Neural-network predictions for materials that may not exist (not calculations)

Rb3RuSe6 [P2_1/c], (011) surface plane by ML-r²SCAN+rVV10 → ionization potential 3.73 eV
CaGeSe2 [P4/nmm], (100) surface plane by ML-r²SCAN+rVV10 → ionization potential 4.46 eV